Surrogate-model predictions for materials that may not exist

crystal, method, remark, result
4H-SiC covered by a-Ga2Ge2O7, ML-r²SCAN with hybrid band edges, a learned potential made the glass; this method failed a lab check, conduction band offset (Ga2Ge2O7 relative to 4H-SiC) -0.53 eV
4H-SiC covered by a-Ta0.6Zr0.4O2.3, ML-r²SCAN with hybrid band edges, a learned potential made the glass; this method failed a lab check, conduction band offset (Ta0.6Zr0.4O2.3 relative to 4H-SiC) 0.33 eV